# ML estimates (not simulated directly)

Calculations on the (11-20) surface of BaY4Zr2PbO12 [R3] (from the bulk band edges) with ML-DFT-r2SCAN yield an E_vac − E_CBM of 1.07 eV.